# ML estimates

Task: estimate the ML-r²SCAN result for Ca3Ta6Si4O26 (P-62m).
Answer: C13 83 GPa

Task: estimate the ML-r²SCAN result for a neutral vacant nitrogen site (Va_N) in Zn3Ta3N (Fd-3m, #227).
Answer: net magnetic moment of the vacancy supercell relative to the pristine supercell 0.00 μ_B

Task: estimate the ML-r2SCAN+rVV10 result for Mo3CsTe3 (Cmcm, #63).
Answer: mass density 6.6 g/cm^3

Q: What does ML-r²SCAN give for PuSrKF6 (P-31c, #163)?
A: The wavenumber of the highest-lying longitudinal polar phonon is 428 cm^-1.